| Formula | Space group | Method | Ratio of absorption cross-section to particle volume for a small sphere suspended in water at wavelengths of 700 to 1350 nm [μm²/μm³] |
|---|---|---|---|
| C7 Hf8 Mg1 Rh3 Sn2 | P6<sub>3</sub>/mmc | ML-r²SCAN | 5.18 |
| P3 Se1 Y4 | Cmmm | ML-r2SCAN+rVV10 | 14.9 |